# Properties predicted by machine learning for possibly hypothetical materials (not calculations)

When Cs3FePb2Br9 (space group No. 2) is calculated with ML-r2SCAN+rVV10, the F_vib(200 K) is -38.7 meV atom⁻¹.
When Rb4Ba2YZn5PO9 (space group P21/c) is calculated with ML-r²SCAN, the F_vib(200 K) is 20.9 meV atom⁻¹.